* Mg2Tl7S3I3O17 (Pnma): ML-r2SCAN shifted to the HSE06 gap E_onset (direct absorption, α = 10/μm) 4.4 eV
* RbBaBeGaH8 (Pnma): ML-r2SCAN shifted to the HSE06 gap E_onset (direct absorption, α = 10/μm) 5.7 eV